# Values estimated by a neural network for known or invented materials (not calculations)

Crystal & Functional & Remark & VBO (β-Al$_{0.5}$In$_{0.25}$Ga$_{1.25}$O$_{3}$ − β-Al$_{1.5}$Ga$_{0.5}$O$_{3}$) [eV] \\
\hline
β-Al$_{0.5}$In$_{0.25}$Ga$_{1.25}$O$_{3}$/β-Al$_{1.5}$Ga$_{0.5}$O$_{3}$ heterostructure, pseudomorphic on β-Ga$_{2}$O$_{3}$(001) & an ML model of a dielectric-dependent hybrid+SOC & this method failed a lab check & 0.3 \\